Approximate values from a learned model for materials that may not exist

| Compound | Symmetry | System | Theory | Remark | Result |
|---|---|---|---|---|---|
| monoclinic Ba2SrWO6 | No. 12 | niobium at the tungsten position (NbW), growth conditions most conducive to defect formation | ML-r2SCAN with HSE06 band edges | further charges may be stable | defect formation enthalpy with the Fermi energy at midgap 0.3 eV |
| hexagonal AgNi2SbTe2 | No. 194 | - | ML-r²SCAN | - | estimated bandgap energy 0.0 eV |
| (0001) rhombohedral SrLaHf2C4 surface | No. 166 | - | ML-r²SCAN | - | surface energy σ 0.8 J/m^2 |
| cadmium in palladium at 500 K | - | - | ML-r²SCAN | - | Gibbs energy of GB segregation -0.2 eV |
| Pd(001) on Pt-ended PtCoO2(0001) (delafossite structure) | - | - | ML-r2SCAN+rVV10 | this method failed a lab check | interface separation energy 4.9 J/m^2 |
| monoclinic Na2YSbSe4 | No. 4 | - | ML-r2SCAN+rVV10 | - | enthalpy of formation -1.3 eV/atom |
| (0001) trigonal tantalum(IV) selenide surface | No. 164 | - | ML-r2SCAN+D4 | - | vacuum work function 4.8 eV |
| monoclinic dipotassium tellurate | No. 12 | - | ML-HSE | - | estimated bandgap energy 4.0 eV |
| monoclinic Ag3NbO4 | No. 15 | - | ML-r²SCAN | - | hole effective mass mp* 1.6 m0 |
| monoclinic Nd2As2PdS4 | No. 4 | - | ML-r2SCAN+rVV10 | - | total (electronic + ionic) dielectric constant 20 |
| LiGaO(AsO4) | Pnma | - | ML-HSE | - | estimated bandgap energy 3.6 eV |
| NaAg | Pm-3m | - | ML-r²SCAN | - | resistivity ρ at 300 K 10 μΩ-cm |
| (111) anti-bixbyite tricalcium dinitride surface | - | from the bulk band edges | ML-HSE | - | ionisation energy 2.8 eV |
| P-3m1 CaCd2As2(0001) on Pnma NiSi(001) | - | - | ML-r2SCAN+rVV10 | this method failed a lab check | work of separation per unit area 1.5 J/m^2 |
| a-Zr0.9Ga0.1O1.95 on MoSe2 monolayer | - | - | ML-r2SCAN with hybrid band edges | a learned potential made the glass; this method failed a lab check | conduction band offset Ec(Zr0.9Ga0.1O1.95) − Ec(MoSe2) 1.4 eV |
| a-SiC:H (7 at.% Si, 65 at.% C and 28 at.% H, 2.151 g/cc) | - | - | ML-r2SCAN+rVV10 | a learned potential made the glass | Young's modulus 178 GPa |